| crystal | space group | method | remark | result |
|---|---|---|---|---|
| Tl₂LiRhBr₆ | P3̄m1 | ML-r2SCAN+rVV10 | - | conduction-band effective mass 0.91 m_0 |
| monolayer MoSSe (Se side down) on Au(111) | - | ML-r2SCAN+rVV10 | - | unrelaxed W_sep 0.63 J/m^2 |
| ZnBe₃Te₄ | Pmn2₁ | ML-r2SCAN+rVV10 | - | conduction-band effective mass 0.44 m_0 |
| amorphous Sb42Sn8Ge50 | - | ML-r2SCAN | a learned potential made the glass | DC dielectric constant 32.4 |